{"formula": "Bi₂ZnGa", "sg": "No. 123", "xc": "ML-r2SCAN", "min. plasma freq. [eV]": 7.5}
{"formula": "Ca10Y5Ge3Pt6", "sg": "I4/mcm", "xc": "ML-r2SCAN", "min. plasma freq. [eV]": 1.2}
{"formula": "CoCeSe₃", "sg": "No. 62", "xc": "ML-r2SCAN", "min. plasma freq. [eV]": 0.7}
{"formula": "Mg2Pd5Sr", "sg": "I4/mmm", "xc": "ML-r2SCAN", "min. plasma freq. [eV]": 3.9}
{"formula": "ZrCu₂Si₂", "sg": "No. 139", "xc": "ML-r2SCAN", "min. plasma freq. [eV]": 3.3}
{"formula": "Ba15Eu10Zn2Ga3Pt10", "sg": "R3", "xc": "ML-r2SCAN", "min. plasma freq. [eV]": 0.9}
{"formula": "Ag₃SnIn₂", "sg": "No. 139", "xc": "ML-r2SCAN", "min. plasma freq. [eV]": 7.0}
{"formula": "ScGa₁₃Si₁₇P", "sg": "No. 1", "xc": "ML-r2SCAN", "min. plasma freq. [eV]": 1.0}
{"formula": "Cr₂CaZnN", "sg": "No. 38", "xc": "ML-r2SCAN", "min. plasma freq. [eV]": 1.3}
{"formula": "TiRuC", "sg": "No. 70", "xc": "ML-r2SCAN", "min. plasma freq. [eV]": 2.3}
{"formula": "YNb₂Fe₂", "sg": "No. 139", "xc": "ML-r2SCAN", "min. plasma freq. [eV]": 2.8}
{"formula": "FePd₃Rh₂", "sg": "No. 12", "xc": "ML-r2SCAN", "min. plasma freq. [eV]": 3.7}
{"formula": "Co16BeAl15", "sg": "Cmmm", "xc": "ML-r2SCAN", "min. plasma freq. [eV]": 3.1}
{"formula": "Ca₄Ag₃Rh", "sg": "No. 25", "xc": "ML-r2SCAN", "min. plasma freq. [eV]": 3.1}
{"formula": "Hf6GeBi2", "sg": "P-62m", "xc": "ML-r2SCAN", "min. plasma freq. [eV]": 1.6}
{"formula": "Ti4Mn2W", "sg": "R-3m", "xc": "ML-r2SCAN", "min. plasma freq. [eV]": 2.4}
{"formula": "LaRhPdSn₂", "sg": "No. 11", "xc": "ML-r2SCAN", "min. plasma freq. [eV]": 2.9}
{"formula": "U₂Rh₂In", "sg": "No. 127", "xc": "ML-r2SCAN", "min. plasma freq. [eV]": 1.7}
{"formula": "Cu₃NiO₆", "sg": "No. 166", "xc": "ML-r2SCAN+U", "min. plasma freq. [eV]": 1.4}
{"formula": "TaFe₁₀Ir", "sg": "No. 123", "xc": "ML-r2SCAN", "min. plasma freq. [eV]": 3.8}
{"formula": "Mn10AlZn8Ni", "sg": "Cmmm", "xc": "ML-r2SCAN", "min. plasma freq. [eV]": 3.1}
{"formula": "Ca₂In₄LaP₃", "sg": "No. 115", "xc": "ML-r2SCAN", "min. plasma freq. [eV]": 1.5}
{"formula": "Sc₄HfZn₅", "sg": "No. 123", "xc": "ML-r2SCAN", "min. plasma freq. [eV]": 3.1}
{"formula": "SrPt2Zn9", "sg": "I41/amd", "xc": "ML-r2SCAN", "min. plasma freq. [eV]": 3.4}